Estimates, from a fitted model

For each compound: ML-estimated band gap [eV]; ML-estimated highest phonon frequency [cm⁻¹]
Cs2.9Li0.1Sb2Br9 = 2.49 225
K2Be0.25Zn0.75GeO4 = 4.63 883
SmP2BiO8 = 4.34 1090
PdFeBr4 = 2.26 260
K0.97Na0.03Lu7S11 = 2.39 347
Rb2ZrTeO6 = 3.69 787
CuP4NiC4 = 1.78 1582
Cs1.2Rb0.8AgLuCl6 = 5.01 305